{"compound": "Cu2MoO5", "space_group": "C2/m", "system": "(10-1) surface, from the bulk band edges", "method": "ML-DFT-r2SCAN", "ionization potential [eV]": 6.67}
{"compound": "TiSe2 (0001) grown on hexagonal MoS2 (0001)", "method": "ML-r2SCAN+rVV10", "remark": "this method failed a lab check", "separation work [J/m2]": 0.32}
{"compound": "AsS3Y3", "space_group": "P213", "system": "(100) surface plane", "method": "an ML model of the study of adsorption in HSE06+D4 (starting from r2SCAN's structures)", "OH adsorption energy (HSE06+D4) [eV]": -0.59}
{"compound": "CuO5Se2", "space_group": "Fddd", "method": "ML-DFT-r2SCAN", "ε_∞": 3.94}
{"compound": "Ag3Al8La3", "space_group": "Immm", "system": "Ag/Al site exchange, charge: 0", "method": "ML-DFT-r2SCAN", "formation energy of a pair of neighbouring anti-site defects [eV]": 0.15}
{"compound": "Ba2GeO4", "space_group": "Pnma", "method": "ML-r2SCAN+U and HSE06", "ε_∞": 3.32}
{"compound": "Ag (100) grown on PbS (100), coincidence cell 4", "method": "ML-r2SCAN+rVV10", "remark": "this method failed a lab check", "separation work [J/m2]": 0.93}
{"compound": "CaPdSr", "space_group": "Pnma", "system": "neutral palladium vacancy defect, Pd-rich", "method": "ML-DFT-r2SCAN", "formation enthalpy [eV]": 1.83}
{"compound": "Ge (111) with a LaSi overlayer", "method": "ML-r2SCAN with HSE06 band edges", "remark": "this method failed a lab check", "n-type barrier height [eV]": 0.47}
{"compound": "1L-SnS on an IrO2 (110) electrode", "method": "ML-r2SCAN+rVV10 with HSE06 band edges", "remark": "this method failed a lab check", "n-type barrier height [eV]": 1.14}
{"compound": "HgBeGe2N4", "space_group": "Pc", "system": "(010) surface", "method": "ML-DFT-r2SCAN", "ionization potential [eV]": 5.66}
{"compound": "C5H11NO5S", "space_group": "P-1", "method": "ML-r2SCAN+D4", "formation energy from the elements [eV per atom]": -0.57}
{"compound": "monolayer PtTe2 on ZrSiTe", "method": "ML-r2SCAN+rVV10 with HSE06 band edges", "remark": "this method failed a lab check", "n-type barrier height [eV]": 0.95}
{"compound": "BaCu2S2", "space_group": "P-3m1", "system": "(0001) surface plane, from the bulk band edges", "method": "ML-DFT-HSE06", "ionization potential [eV]": 4.86}
{"compound": "CaMg2Pd", "space_group": "Cmcm", "system": "neutral Ca vacancy, Ca-rich", "method": "ML-DFT-r2SCAN", "formation enthalpy [eV]": 2.12}
{"compound": "Ba2Cs3Cu6O7", "space_group": "C2", "method": "ML-DFT-r2SCAN", "orientation-averaged linear expansion coefficient α(300 K) [×10⁻⁶ K⁻¹]": 16.1}
{"compound": "Os3Ta–a-Al2O3 interface, with 4.5 interfacial O atoms per nm²", "method": "ML-DFT-r2SCAN", "remark": "a learned potential made the glass", "work of adhesion W_ad for rigid separation [J/m2]": 2.15}
{"compound": "Cu3Se4V", "space_group": "Pmn21", "system": "Se/Cu site exchange, charge: 0", "method": "ML-r2SCAN+rVV10", "formation energy of a pair of neighbouring anti-site defects [eV]": 2.96}
{"compound": "Bi2GeO5 (110) grown on Cu6Sn5 (100)", "method": "ML-r2SCAN+rVV10", "remark": "this method failed a lab check", "separation work [J/m2]": 1.00}
{"compound": "As3Pd6Y2", "space_group": "P-62m", "method": "ML-DFT-r2SCAN", "plasma energy ħω_p [eV]": 2.70}
{"compound": "Al (001)/Ti5Si3 (10−10) stack", "method": "ML-r2SCAN+rVV10", "remark": "this method failed a lab check", "ideal work of separation (W_sep) [J/m2]": 2.83}
{"compound": "a-SiO2/a-HfO2 (Ga oxide layer, 10.9×10¹⁴ cations cm⁻²)", "method": "ML-DFT-r2SCAN", "remark": "a learned potential made the glass; this method failed a lab check; the HfO2 is largely crystalline", "ΔV_T [V]": 0.134}
{"compound": "P63/mmc Zr(10-10) on Fd-3m Ge(111)", "method": "ML-r2SCAN+rVV10 with HSE06 band edges", "remark": "this method failed a lab check", "n-type barrier height [eV]": 0.48}
{"compound": "InAs/In0.25Al0.75As0.8125Sb0.1875 heterojunction, coherently strained to (110)-oriented InAs0.8125P0.1875", "method": "ML-HSE06+SOC", "remark": "this method failed a lab check", "valence-band edge of the first layer above that of the second layer [eV]": 0.06}
{"compound": "WO3 (001) deposited on CuGaS2 (110)", "method": "ML-r2SCAN+rVV10 with HSE06 band edges", "valence-band edge of the film above that of the substrate [eV]": -1.92}
{"compound": "CuO3V", "space_group": "R-3", "system": "yttrium incorporated on the vanadium sublattice", "method": "an ML model of the study of a defect (r2SCAN, against HSE06's band edges)", "remark": "further charges may be stable", "ΔH_f of the defect at E_F = E_VBM + E_g/2 in its most favorable growth limit [eV]": 3.06}
{"compound": "a-Ga21Ge15Se64 (at.%)", "method": "ML-r2SCAN with HSE06's shift", "remark": "a learned potential made the glass; this method failed a lab check", "predicted optical band gap E_g from the Tauc plot [eV]": 1.60}
{"compound": "NiSi on AlGaN2(000-1)", "method": "ML-r2SCAN with HSE06 band edges", "remark": "this method failed a lab check", "n-type barrier height [eV]": 1.17}
{"compound": "amorphous SiO2/HfO2 with an oxide layer of 75% Al and 25% Nd", "method": "ML-DFT-r2SCAN", "remark": "a learned potential made the glass; this method failed a lab check; the HfO2 is largely crystalline", "ΔV_T [V]": -0.125}
{"compound": "Sn2S3 (001) deposited on CuGaSe2 (101), coincidence cell 2", "method": "ML-r2SCAN+rVV10 with HSE06 band edges", "valence-band edge of the film above that of the substrate [eV]": -0.22}
{"compound": "Nb (110)/LiNbO2 (0001) interface", "method": "ML-r2SCAN+rVV10 with HSE06 band edges", "remark": "this method failed a lab check", "n-type barrier height [eV]": 2.31}
{"compound": "a-Ag8As31S61 (at.%)", "method": "ML-r2SCAN with HSE06's shift", "remark": "a learned potential made the glass; this method failed a lab check", "predicted optical band gap E_g from the Tauc plot [eV]": 1.78}